Surrogate-model predictions

formula	theory	remark	work of separation W_sep [J/m²]
orthorhombic PbBr₂(001) on top of cubic K₂SiF₆(111)	ML-estimated r2SCAN+rVV10	-	0.18
cubic CuI(110) on top of rhombohedral CaCN₂(01-12)	ML-estimated r2SCAN+rVV10	-	0.33
rhombohedral MoB₂(10-14) on top of orthorhombic AlGaN₂(010) [wurtzite (10-10)]	ML-estimated r2SCAN+rVV10	this method failed a lab check: work of separation	2.43
tetragonal Bi₂O₂Te(101) on top of rhombohedral YOF(01-12)	ML-estimated r2SCAN+rVV10	-	0.5
P63mc CdS(11-20) on P-3m1 La2O2S(0001)	ML-estimated r2SCAN+rVV10	-	0.48
cubic BaNbO₃(100) on top of orthorhombic NiB(010)	ML-estimated r2SCAN+rVV10	-	2.56
cubic Al(111) on top of orthorhombic BaPdS₂(110)	ML-estimated r2SCAN+rVV10	this method failed a lab check: work of separation	0.7
hexagonal Ti(0001) on top of hexagonal TlInS₂(0001)	ML-estimated r2SCAN+rVV10	this method failed a lab check: work of separation	0.95
cubic SrHg(110) on top of tetragonal LaSF(001)	ML-estimated r2SCAN+rVV10	this method failed a lab check: work of separation	0.87
hexagonal TaGe₂(0001) on top of cubic TiTc(100)	ML-estimated r2SCAN+rVV10	-	4.6
Im-3m Na(110) on I-42m Ag2BaGeS4(001)	ML-estimated r2SCAN+rVV10	this method failed a lab check: work of separation	0.71
film of Cu(001) on Pd₂Si(10−11) (Fe2P type)	ML-estimated r2SCAN+rVV10	this method has passed no lab check, and failed one on pairs that react	2.73
orthorhombic TaNi₃(001) on top of monoclinic Ni₃Sn₄(100)	ML-estimated r2SCAN+rVV10	-	3.56
P63/mmc WB2(0001) on Pm-3m Sc3InN(110)	ML-estimated r2SCAN+rVV10	-	3.12
P21/m Pt6Si5(001) on Fm-3m ThP(100)	ML-estimated r2SCAN+rVV10	-	2.34
tetragonal TaAs(101) on top of tetragonal HfO₂(101)	ML-estimated r2SCAN+rVV10	this method failed a lab check: work of separation	1.44
tetragonal Nb₃B₂(100) on top of cubic VN(100)	ML-estimated r2SCAN+rVV10	-	3.31
rhombohedral Sr₂NI(0001) on top of tetragonal Pr₂O₂Te(101)	ML-estimated r2SCAN+rVV10	-	0.25
monoclinic NdSe₂(100) on top of cubic MgRh₂O₄(100)	ML-estimated r2SCAN+rVV10	-	2.36
rhombohedral YOF(0001) on top of orthorhombic DyCl₃(021)	ML-estimated r2SCAN+rVV10	-	0.35
cubic Ca(100) on top of cubic ThRh₃(110)	ML-estimated r2SCAN+rVV10	-	3.09
hexagonal Lu(0001) on top of rhombohedral RbDyO₂(0001)	ML-estimated r2SCAN+rVV10	this method failed a lab check: work of separation	0.32
cubic VRh₃(100) on top of hexagonal Ta₃AlC₂(0001)	ML-estimated r2SCAN+rVV10	-	6.04
orthorhombic Ag₃PSe₄(010) on top of rhombohedral TlErS₂(0001)	ML-estimated r2SCAN+rVV10	-	0.31